Surrogate-model predictions

Compound & Space group & Case & Theory & Remark & Result \\
\hline
monoclinic HfO2 & P21/c & F_O substitution next to iron at a hafnium site & estimated HSE06 & - & energy released by the reaction F_O(+1) + Fe_Hf(0) → F_O–Fe_Hf(+1) 0.18 eV \\
zinc-blende ZnTe & - & Au interstitial with charge +1 & ML-estimated r2SCAN & - & migration energy 0.38 eV \\
θ-Al2O3 & - & P_Al-H_i complex & ML-estimated HSE06 & - & binding energy (positive if they attract) (Fermi level at the conduction band's bottom) 0.08 eV \\
β-Ga2O3 & - & W in place of one Ga atom next to a Zn_Ga substitution & estimated HSE06 & - & charge-neutral pair binding energy 3.06 eV \\
ZnSe & - & +2 state of S(Se) diffusing via V(Se), zinc-blende & estimated HSE06 & - & hopping barrier for long-range diffusion 1.57 eV \\
GaAs & F-43m & iodine migration by the vacancy mechanism, zinc-blende, on As's site, paired with a vacancy of As, charge -3 & estimated r2SCAN & - & diffusion barrier 3.24 eV \\
bulk hexagonal BN & - & C on N's site next to Mg on B's site & ML-predicted HSE06 & shallow levels aren't counted & thermodynamic charge transition level (+2/+1) from the valence band 0.45 eV \\
rutile GeO2 & - & Zn in place of one Ge atom beside Sb at a Ge site & surrogate HSE06 & - & complex binding energy for total charge -1 0.95 eV \\
wurtzite BeO & - & Sc substituting for Be immediately neighbouring F at a site normally held by O & estimated HSE06 & - & binding energy in the neutral charge state 3.83 eV \\
3C-SiC & F-43m & B_C-Be_C complex & ML-HSE06 & shallow levels aren't counted & ε(+1/0) − E_V 0.48 eV \\
β-Si3N4 & - & 1NN complex of the Si vacancy with the Li-on-Si substitution & ML-estimated HSE06 & - & binding energy of the pair in charge state 0 2.22 eV \\
wurtzite GaN & - & N_i interstitial beside a Sn atom occupying a Ga site & estimated HSE06 & shallow levels aren't counted & transition level above valence band (+1/0) 1.79 eV \\
C & Fd-3m & nearest-neighbor pair of a missing C atom and Te replacing a C atom & ML-predicted HSE06 & shallow levels aren't counted & E(-1/-2) − E_VBM 4.71 eV \\
α-quartz SiO2 & - & first-neighbour pair formed by interstitial H and a single Re atom replacing Si & surrogate HSE06 & - & binding energy (positive if they attract) (Fermi level at the conduction band's bottom) 0.06 eV \\
Si2N2O & Cmc21 & Zn in place of one Si atom paired with a Zn_Si substitution & estimated HSE06 & - & binding energy (Fermi level at the valence band's top) 0.66 eV \\
hexagonal La2O3 & - & Al at a La site next to Ba at a La site & ML-predicted HSE06 & shallow levels aren't counted & position of the 0/-1 level above the VBM 0.9 eV \\
fluorite-type CoSi2 & - & Cu_Si + V_Si complex & estimated r2SCAN & - & hopping barrier for long-range diffusion 1.83 eV \\
rhombohedral YOF & - & interstitial Cr in the +1 charge state & ML-predicted r2SCAN & - & migration enthalpy 1.99 eV \\
wurtzite ZnO & - & single Ga atom replacing Zn next to a single Te atom replacing O & surrogate HSE06 & - & complex binding energy with E_F at the valence band's top -0.67 eV \\
rutile SnO2 & - & nearest-neighbor pair of Zr at a Sn site and a B atom occupying a Sn site & ML-predicted HSE06 & - & binding energy (positive if they attract) (Fermi level at the conduction band's bottom) 0.27 eV \\
zinc-blende ZnS & F-43m & Hf_Zn-N_i complex & ML-HSE06 & - & binding energy (positive if they attract) (Hf_Zn(+2) + N_i(0) → Hf_Zn–N_i(+2)) 0.53 eV \\
bixbyite Y2O3 & - & F on the O sublattice directly beside Mo on the Y sublattice & ML-predicted HSE06 & shallow levels aren't counted & +3/+2 ionization level above the VBM 2.26 eV \\
monoclinic ZrO2 & - & 1NN complex of C on the O sublattice with Ba at a site normally held by Zr & ML-predicted HSE06 & - & stabilization energy of the pair in Ba_Zr(-2) + C_O(+4) → Ba_Zr–C_O(+2) 3.06 eV \\
hafnon, HfSiO4 & - & sodium interstitial beside substitutional copper on the silicon sublattice & surrogate HSE06 & - & binding energy with pair and constituents neutral 6.41 eV \\
InGaZnO4 & P2/m & first-neighbour pair formed by a single Hf atom replacing Ga and Zn at a site normally held by Ga, an ordered alloy & ML-estimated HSE06 & - & binding energy of the pair in charge state 0 0.51 eV \\
bulk 2H-WSe2 & - & C_W-N_Se complex & ML-estimated HSE06 & shallow levels aren't counted & transition level for -1/-2 relative to the VBM 0.96 eV \\
bixbyite In2O3 & - & Ga on O's site next to a vacancy of In & ML-predicted HSE06 & - & energy lowering upon pairing, Ga_O(+3) + v_In(-1) → Ga_O–v_In(+2) 6.32 eV \\
Y3Al5O12 & Ia-3d & In interstitial with charge +1, garnet & surrogate r2SCAN & - & migration barrier 0.73 eV \\